ML-r2SCAN meta-GGA gives tetragonal intermetallic Co3Ga4 (P4/mmm) a free-carrier plasma frequency of 4.0 eV.
ML-r²SCAN+rVV10 with HSE06 band edges gives I4/mmm TiGa3(101) on I4/mmm Sr4P2O(001) (remark: this method failed a lab check) an n-SBH of 0.4 eV.
ML-HSE06 on a learned potential's paths gives Rb migration by the vacancy mechanism in RbLiZrS3 (P21/m) (charge: 1, path: the easiest) an activation energy for migration of 0.6 eV.
ML-r²SCAN+rVV10 predicts that amorphous As32Sb16B6Se46 (remark: a learned potential made the glass) has an energy of formation of -0.1 eV/atom.
ML-r2SCAN meta-GGA predicts that a (100) slab of monoclinic LaO28Ru8Tl8V2 (C2) has a surface energy of 0.4 J/m².
ML-r²SCAN+rVV10 with HSE06 band edges predicts that Pt (001)/Na2O (110) (antifluorite structure) has an n-SBH of 1.3 eV.
ML-r²SCAN, quasi-harmonic to first order predicts that L21 Co2GaSc has a direction-averaged linear expansion coefficient αL(300 K) computed with the r2SCAN functional of 13 ppm/K.
ML-r²SCAN and r²SCAN+rVV10 predicts that CdMnTe2 (P-4m2) has a static dielectric constant κ of 9.
ML-r2SCAN meta-GGA predicts that the Si (111)/HfGe2 interface has an interface energy E_int of 0.7 J/m².
ML-r2SCAN meta-GGA predicts that orthorhombic B5C5N4O3Ta8 (Cmcm) has a resistivity ρ at 300 K of 36 μΩ-cm.
ML-r²SCAN with HSE06 band edges predicts that O on F's site in BaGaF5 (P212121) (remark: further charges may be stable) has a transition level ε(0/1−) measured from the VBM of 3.7 eV.
ML-r²SCAN+U+rVV10 gives a (112) slab of monoclinic magnesium chromium oxide Mg2Cr2O7 (C2/m) an ionization potential (IP) of 6.3 eV.